Calculated results with some random noise added

formula, space group, system, theory, E_b for Ca_Hf′′ + N_O^{••} → (Ca_Hf–N_O)^{×} (positive = bound) [eV]
monoclinic HfO2, P2_1/c, N_O–Ca_Hf, approximate HSE06, 1.63